Surrogate-model predictions for materials that may not exist (not calculations)

compound; symmetry; theory; states at Fermi level with spin-orbit coupling [per eV per atom]
Ba2ZrPt4Ge3; P-4m2; ML-r2SCAN meta-GGA; 0.535
Sr4PtPd2; R-3m; ML-r2SCAN meta-GGA; 0.354